triclinic LiAc3SiB4S13 (#2) by ML-r²SCAN+D4 → shear modulus 24 GPa
orthorhombic V2As24O41 (#16) by ML-r²SCAN (remark: without LO-TO splitting) → highest zone-center phonon frequency 887 cm⁻¹
PtBe12 (I4/mmm) by ML-r²SCAN → plasma frequency 4.4 eV
cubic ArPu2Tl2Cu2Se8 (#195) by ML-r²SCAN+rVV10 → estimated band gap 0.0 eV
In0.1875Al0.1875Ga0.625N–AlN heterointerface on ZnO(0001) by ML-HSE06 + SOC (remark: this method failed a lab check) → electron barrier from the first layer into the second 1.6 eV
orthorhombic intermetallic Pd4Ta3Cu (#47) by ML-r²SCAN → bulk modulus 215 GPa
MgSe/ZnTe on InP(001) by ML-HSE06 + SOC (remark: this method failed a lab check) → electron barrier from the first layer into the second 0.4 eV
GaVO4 (Cmmm) by ML-DD-r²SCANH with spin-orbit coupling → estimated band gap 2.0 eV